Estimates only: a machine-learned model predicted what each named method would give, and no value below is a calculation or measurement. Some random noise has been added.

If you need the interfacial dopant segregation energy for a single Hf interstitial at the interface that Ge(001) forms with Ca5Ge3 (relaxed from COD 1525750) (remark: an idealized interface), ML-r2SCAN gives -1.6 eV.
When Mg at a site normally held by Si in the interfacial region of Ta2Co/Si(001) (remark: an idealized interface) is treated with ML-r2SCAN, the segregation energy (final minus initial energy as the dopant leaves the semiconductor interior for the best interface site) is -2.8 eV.
Density functional theory with ML-r2SCAN+rVV10 puts the work of separation after relaxation for a film of Zn(0001) on β-NaFeO2-type LiGaO2(100) with a sheet density of 3.2e14 C atoms per cm² at the interface (remark: this method failed a lab check: a work of adhesion's change between two substrates) at 1.6 J/m².
The ML-HSE06 data give the neutral-pair binding energy for a single S interstitial immediately neighbouring Se occupying one O site in rutile GeO2 as 0.6 eV.
In ML-HSE06, the defect-defect binding energy associated with interstitial Ni adjacent to a single B interstitial in Al2O3 (R-3c) (remark: all defects neutral) is 1.8 eV.
Method: ML-r2SCAN; property: best-site segregation energy (interface minus semiconductor interior); structure: an interstitial Nb atom at an interface site in the amorphous Si0.7Ge0.3O2/Si(001) stack (remark: an idealized interface; a learned potential made the glass); value: -3.7 eV.
For the 1NN complex of the F-on-Ge substitution with one Ag atom in an interstitial position in germanium (remark: all defects neutral), we find the ML-HSE06 pairwise binding energy to be 1.92 eV.
Note that the ML-r2SCAN+rVV10 impurity-modified work of separation for Cu(111)/Ru-ended RuSi(111) (caesium chloride structure) with 9.8 atoms/nm² of N between film and substrate (remark: this method has passed no lab check, and failed one on pairs that react) is 2.5 J/m².
Within ML-r2SCAN+rVV10, the film-substrate work of separation (including relaxation, with the impurity remaining on the surface where it is more stable) for a layer of Ir(001) on a substrate of LiF(110) (rock salt structure) with H at 3.0 atoms per nm² sandwiched between them (remark: this method failed a lab check: a work of adhesion's change between two substrates) comes to 0.42 J/m2.
The ML-HSE06 neutral complex binding energy for a single Pt interstitial paired with As occupying one N site at nearest-neighbour distance in BN (P63/mmc) is 1.4 eV.
The work of separation (relaxed separated slabs minus the joined interface, per unit area, with the impurity on its preferred side) for HfC(001) (rock salt structure) coated with TiN(001), with 7.0 atoms of O per square nanometre at the boundary (remark: not checked against measurements), according to ML-r2SCAN, is about 0.7 J/m2.
ML-r2SCAN+rVV10 puts the film-substrate work of separation (including relaxation, with the impurity remaining on the surface where it is more stable) for Sn(100) bonded to NbC(001) (rock salt structure) with B at a dose of 3.6e14 cm^-2 in between (remark: this method has passed no lab check, and failed one on pairs that react) at 1.4 J/m2.
[ML-r2SCAN] The segregation energy per atom (most stable interface position minus a position inside the semiconductor) for interstitial B sitting between the PdSi (MnP type) film and the Ge(111) surface (remark: an idealized interface) is -2.87 eV.
Checked the ML-HSE06 complex binding energy (sum of the two neutral formation energies minus that of the neutral pair) for the Sc-on-Si substitution with Al on the Si sublattice as its nearest neighbour in SiGe (F-43m) and got 0.7 eV.
The predicted relaxed work of adhesion for an overlayer of Co(0001) on ThO2(111) (fluorite structure) with B impurities at 7.4e14 cm⁻² at the buried interface (remark: this method failed a lab check: a work of adhesion's change between two substrates), using ML-r2SCAN+rVV10, is 1.7 J/m2.
The ML-HSE06 value of the neutral binding energy (referenced to the two isolated neutral defects, positive if pairing is favoured) for the first-neighbour pair formed by an extra Ru atom between lattice sites and Te at a site normally held by O in monoclinic HfO2 is 0.38 eV.
